According to ML-r2SCAN, the Ca-Co-Zn-Be compound CaCoZnBe2 (space group #123) has a shear modulus of 39.0 GPa.
According to ML-r2SCAN, BeCu3Mg3Sc2Y (space group #156) has a shear modulus of 29.2 GPa.
According to ML-r2SCAN, SiNi2Ag2Pd7 (space group R3) has a shear modulus of 44.4 GPa.
According to ML-r2SCAN, rhodium silicide (RhSi4) (space group #152) has a shear modulus of 67 GPa.